Machine-learned estimates follow: all values approximate what the named method would give, and none is a calculation or measurement. Some random noise has been added.

The table lists the ML-r²SCAN segregation energy per atom (most stable interface position minus a position inside the semiconductor) for selenium at a site normally held by Si at the boundary between silicon(100) and a film of vanadium nitride (rock salt) (remark: an idealized interface) as -2.4 eV.
Question: For the La_Si-Al_Si complex in Si-I, what is the E_b (neutral pair from neutral constituents, positive means attraction) in ML-HSE06? Answer: 1.31 eV.
Within the ML-r²SCAN approximation, the dopant segregation energy (best interface site relative to the semiconductor interior, negative if the interface is preferred) for an extra sodium atom between lattice sites at the boundary between SiGe(100) and a film of Zr5Ge3 (remark: an idealized interface) takes the value -1.8 eV.
The work of adhesion (energy per area to part the interface into relaxed surfaces, leaving the impurity where the energy is lower) obtained with ML-r²SCAN for palladium(111) bonded to zirconia(001) (tetragonal zirconia type) with 5.2 atoms of chlorine per square nanometre in between (remark: not checked against measurements) is about 0.14 J m-2.
This section concerns substitutional H on the Ge site next to substitutional Zn on the Ge site in zinc-blende Si0.5Ge0.5 (alloy in an ordered configuration), whose E_bind (positive if bound) for neutral defects in ML-HSE06 is 1.2 eV.
Going by ML-r²SCAN+rVV10, the work of separation after relaxation for the interface between niobium(110) and alumina(11-20) (corundum type) containing boron at a coverage of 0.40 ML (remark: this method failed a lab check: a work of adhesion's change between two substrates) should be 1.8 J m-2.
Next is aluminum(001) deposited over fluorine at an areal density of 2.0 nm^-2 on alumina(0001) (corundum type) (remark: not checked against measurements), where ML-r²SCAN puts the relaxed separation work at 0.9 J m-2.
In this work, the E_b (positive means attraction) for neutral defects for a nearest-neighbor Br_O–Pd_i pair in quartz (silica) (P3_221) at the ML-HSE06 level is 0.6 eV.
System: the Li_i defect at the palladium/SiGe(100) interface (remark: an idealized interface); functional: ML-r²SCAN; segregation energy per atom (most stable interface position minus a position inside the semiconductor): -0.5 eV.
Next is a film of copper(111) on alumina(0001) (corundum type) with 2/3 ML of boron at the interface (remark: not checked against measurements), where ML-r²SCAN puts the relaxed interfacial work of separation at 0.62 J m-2.
